These calculated values have been blurred a little, so none is exact

approximate HSE06 hybrid DFT predicts that the ($\mathrm{Sc_{Hf}}$–$\mathrm{N_{O}}$) defect complex in ferroelectric orthorhombic hafnium oxide has a pair binding energy (positive means attraction) for ($\mathrm{N_{O}}$-$\mathrm{Sc_{Hf}}$)$^{-2}$ from $\mathrm{N_{O}}^{-1}$ + $\mathrm{Sc_{Hf}}^{-1}$ of -0.25 eV.
approximate HSE06 hybrid DFT predicts that the ($\mathrm{Na_{i}}$–$\mathrm{Ga_{Si}}$) defect complex in diamond cubic silicon (Fd$\bar{3}$m) has a pair binding energy (positive means attraction) for neutral defects of 2.16 eV.
approximate HSE06 hybrid DFT predicts that C on Si's site next to Zr on Si's site in alpha-quartz SiO2 (P3221) (remark: C_Si–Zr_Si(-2) has rearranged away from the named sites; the host may rearrange around C_Si–Zr_Si(-2); some electrons of C_Si(-2) may be the host's own; the host may rearrange around C_Si(-2)) has a pair binding energy (positive means attraction) for ($\mathrm{C_{Si}}$-$\mathrm{Zr_{Si}}$)$^{-2}$ from $\mathrm{C_{Si}}^{-2}$ + $\mathrm{Zr_{Si}}^{0}$ of 2.53 eV.
approximate HSE06 hybrid DFT predicts that O on N's site next to Sc on Ga's site in wurtzite GaN (P63mc) has a pair binding energy (positive means attraction) for ($\mathrm{O_{N}}$-$\mathrm{Sc_{Ga}}$)$^{+1}$ from $\mathrm{O_{N}}^{+1}$ + $\mathrm{Sc_{Ga}}^{0}$ of 0.45 eV.
approximate HSE06 hybrid DFT predicts that the ($\mathrm{F_{O}}$–$\mathrm{Al_{Ti}}$) defect complex in rutile titanium dioxide (remark: sensitive to the host's soft mode) has a pair binding energy (positive means attraction) for Fermi level at the host's own trapped electron's level of 0.4 eV.
approximate HSE06 hybrid DFT predicts that the ($\mathrm{F_{O}}$–$\mathrm{F_{O}}$) defect complex in B4 zinc oxide has a pair binding energy (positive means attraction) for neutral defects of -0.76 eV.
approximate HSE06 hybrid DFT gives the ($\mathrm{O_{i}}$–$\mathrm{v_{Ge}}$) defect complex in diamond-cubic germanium a pair binding energy (positive means attraction) for Fermi level in the middle of the gap of 1.17 eV.
approximate HSE06 hybrid DFT predicts that the ($\mathrm{Zn_{Al}}$–$\mathrm{Si_{Al}}$) defect complex in 2H-aluminum nitride has a pair binding energy (positive means attraction) for neutral defects of 5.79 eV.
approximate HSE06 hybrid DFT predicts that the ($\mathrm{P_{Ge}}$–$\mathrm{F_{O}}$) defect complex in alpha-quartz germanium dioxide has a pair binding energy (positive means attraction) for Fermi level at the host's own trapped hole's level of -0.23 eV.
approximate HSE06 hybrid DFT predicts that the ($\mathrm{v_{O}}$–$\mathrm{Sc_{Zr}}$) defect complex in monoclinic zirconia has a pair binding energy (positive means attraction) for ($\mathrm{Sc_{Zr}}$-$\mathrm{v_{O}}$)$^{-1}$ from $\mathrm{Sc_{Zr}}^{-1}$ + $\mathrm{v_{O}}^{0}$ of -0.4 eV.
approximate HSE06 hybrid DFT predicts that the ($\mathrm{Te_{As}}$–$\mathrm{Cu_{Ga}}$) defect complex in ZB gallium arsenide has a pair binding energy (positive means attraction) for neutral defects of 1.54 eV.
approximate HSE06 hybrid DFT predicts that Be on C's site next to Sn on C's site in C (Fd-3m) has a pair binding energy (positive means attraction) for ($\mathrm{Be_{C}}$-$\mathrm{Sn_{C}}$)$^{-2}$ from $\mathrm{Be_{C}}^{-2}$ + $\mathrm{Sn_{C}}^{0}$ of -1.21 eV.
approximate HSE06 hybrid DFT gives Sc on Si's site next to interstitial H in 4H-SiC (P63mc) a pair binding energy (positive means attraction) for Fermi level at the valence band maximum of 1.42 eV.
approximate HSE06 hybrid DFT gives the ($\mathrm{v_{Si}}$–$\mathrm{P_{Si}}$) defect complex in zircon-type ZrSiO$_4$ (remark: the host may rearrange around P_Si–v_Si(+3); P_Si–v_Si(+3) has rearranged away from the named sites; P_Si–v_Si can rearrange into a lower defect; a lower state of P_Si–v_Si(+3) may be missing; v_Si(0) can rearrange into a lower defect; the host may rearrange around v_Si(0); v_Si can rearrange into a lower defect) a pair binding energy (positive means attraction) for ($\mathrm{P_{Si}}$-$\mathrm{v_{Si}}$)$^{+3}$ from $\mathrm{P_{Si}}^{+1}$ + $\mathrm{v_{Si}}^{0}$ + 2 h⁺ of 2.18 eV.
approximate HSE06 hybrid DFT gives Hf on Al's site next to Zr on Al's site in alpha-Al2O3 (R-3c) a pair binding energy (positive means attraction) for ($\mathrm{Hf_{Al}}$-$\mathrm{Zr_{Al}}$)$^{0}$ from $\mathrm{Hf_{Al}}^{0}$ + $\mathrm{Zr_{Al}}^{0}$ of 1.62 eV.
approximate HSE06 hybrid DFT predicts that the ($\mathrm{Y_{Sn}}$–$\mathrm{In_{Sn}}$) defect complex in α-tin monoxide (P4/nmm) has a pair binding energy (positive means attraction) for neutral defects of 1.66 eV.
approximate HSE06 hybrid DFT gives the ($\mathrm{Si_{Ga}}$–$\mathrm{Li_{Ga}}$) defect complex in beta-gallium oxide a pair binding energy (positive means attraction) for ($\mathrm{Li_{Ga}}$-$\mathrm{Si_{Ga}}$)$^{+1}$ from $\mathrm{Li_{Ga}}^{0}$ + $\mathrm{Si_{Ga}}^{+1}$ of 0.51 eV.
approximate HSE06 hybrid DFT predicts that N on O's site next to Ti on Hf's site in HfSiO4 (I41/amd) has a pair binding energy (positive means attraction) for ($\mathrm{N_{O}}$-$\mathrm{Ti_{Hf}}$)$^{0}$ from $\mathrm{N_{O}}^{0}$ + $\mathrm{Ti_{Hf}}^{0}$ of 0.18 eV.
approximate HSE06 hybrid DFT predicts that the ($\mathrm{v_{Zn}}$–$\mathrm{Ga_{Zn}}$) defect complex in InGaZnO$_4$ (IGZO) (P2/m) (modeled as an ordered alloy) (remark: the host may rearrange around Ga_Zn–v_Zn(+2); a lower state of Ga_Zn–v_Zn(+2) may be missing; the host may rearrange around v_Zn(+1); a lower state of v_Zn(+1) may be missing) has a pair binding energy (positive means attraction) for ($\mathrm{Ga_{Zn}}$-$\mathrm{v_{Zn}}$)$^{+2}$ from $\mathrm{Ga_{Zn}}^{+1}$ + $\mathrm{v_{Zn}}^{+1}$ of 0.12 eV.
approximate HSE06 hybrid DFT gives Na on Cd's site next to interstitial H in zinc-blende CdTe (F-43m) a pair binding energy (positive means attraction) for Fermi level at the conduction band minimum of 0.39 eV.
approximate HSE06 hybrid DFT gives the ($\mathrm{Mg_{B}}$–$\mathrm{Mg_{B}}$) defect complex in zinc-blende boron nitride a pair binding energy (positive means attraction) for Fermi level at the conduction band minimum of -0.54 eV.
approximate HSE06 hybrid DFT gives O on Se's site next to Ta on W's site in 2H-WSe2 (P63/mmc) a pair binding energy (positive means attraction) for ($\mathrm{O_{Se}}$-$\mathrm{Ta_{W}}$)$^{0}$ from $\mathrm{O_{Se}}^{0}$ + $\mathrm{Ta_{W}}^{-1}$ + h⁺ of 0.38 eV.
approximate HSE06 hybrid DFT gives the ($\mathrm{O_{S}}$–$\mathrm{C_{S}}$) defect complex in 2H-tungsten disulfide (P6$_3$/mmc) (remark: C_S–O_S(-1) has its parts in two layers) a pair binding energy (positive means attraction) for ($\mathrm{C_{S}}$-$\mathrm{O_{S}}$)$^{-1}$ from $\mathrm{C_{S}}^{-1}$ + $\mathrm{O_{S}}^{0}$ of -0.21 eV.
approximate HSE06 hybrid DFT predicts that interstitial H next to interstitial H in zinc-blende InP (F-43m) has a pair binding energy (positive means attraction) for Fermi level at the conduction band minimum of 1.95 eV.
approximate HSE06 hybrid DFT gives the ($\mathrm{W_{Hf}}$–$\mathrm{C_{O}}$) defect complex in HfZrO$_4$ (HZO) (Pc) (modeled as an ordered alloy) (remark: some electrons of C_O–W_Hf(-4) may be the host's own) a pair binding energy (positive means attraction) for ($\mathrm{C_{O}}$-$\mathrm{W_{Hf}}$)$^{-4}$ from $\mathrm{C_{O}}^{-2}$ + $\mathrm{W_{Hf}}^{-2}$ of 0.03 eV.
approximate HSE06 hybrid DFT predicts that the ($\mathrm{Zr_{Y}}$–$\mathrm{Ge_{Y}}$) defect complex in C-type yttrium oxide (remark: some electrons of Ge_Y(-2) may be the host's own) has a pair binding energy (positive means attraction) for ($\mathrm{Ge_{Y}}$-$\mathrm{Zr_{Y}}$)$^{-2}$ from $\mathrm{Ge_{Y}}^{-2}$ + $\mathrm{Zr_{Y}}^{0}$ of 1.03 eV.